Estimates for ideal, clean interfaces

Calculations on PbI2 (0001) (P63mc) deposited on FeGa3 (111) (P42/mnm) with ML-predicted r²SCAN+rVV10 yield a work of separation per unit area of 0.43 J/m^2.

Calculations on Pr (0001) (P63/mmc) deposited on SnO2 (110) (P42/mnm) with ML-predicted r²SCAN+rVV10 (remark: this method failed a lab check: work of separation) yield a work of separation per unit area of 3.3 J/m^2.

Calculations on Cu3Ge (100) (Pmmn) deposited on YGe3 (010) (Cmcm) with ML-predicted r²SCAN+rVV10 yield a work of separation per unit area of 2.28 J/m^2.

With ML-predicted r²SCAN+rVV10, we obtain for Rh (100) (Fm-3m) deposited on Mo3Al2C (100) (P4132) a work of separation per unit area of 4.99 J/m^2.

Calculations on Ge2As2Te5 (0001) (P-3m1) deposited on ZnSe (111)A (F-43m) with ML-predicted r²SCAN+rVV10 yield a work of separation per unit area of 0.31 J/m^2.

With ML-predicted r²SCAN+rVV10, we obtain for Bi2Sn2O7 (110) (Fd-3m) deposited on La2Zr2O7 (110) (Fd-3m) a work of separation per unit area of 1.84 J/m^2.

Calculations on Im-3m Ir3Ge7(100) on P4/mmm TiAl(110) with ML-predicted r²SCAN+rVV10 yield a work of separation per unit area of 2.78 J/m^2.

Calculations on Cu2CdGeSe4 (103) (I-42m) deposited on Ge (110) (Fd-3m) with ML-predicted r²SCAN+rVV10 yield a work of separation per unit area of 1.23 J/m^2.

With ML-predicted r²SCAN+rVV10, we obtain for Pd3Te2 (010) (Cmcm) deposited on RbSmS2 (10-11) (R-3m) (remark: this method failed a lab check: work of separation) a work of separation per unit area of 0.69 J/m^2.

With ML-predicted r²SCAN+rVV10, we obtain for YTaO4 (010) (M′-fergusonite structure) with a RuAl (110) overlayer (remark: this method failed a lab check: a work of adhesion's change between two substrates) an interface separation energy of 1.15 J/m^2.

Calculations on TaMoN (001) (P4/nmm) deposited on AgLaOS (001) (P4/nmm) with ML-predicted r²SCAN+rVV10 (remark: this method failed a lab check: work of separation) yield a work of separation per unit area of 1.16 J/m^2.

With ML-predicted r²SCAN+rVV10, we obtain for Ag (111) (Fm-3m) deposited on Ta2Ni (211) (I4/mcm) a work of separation per unit area of 3.1 J/m^2.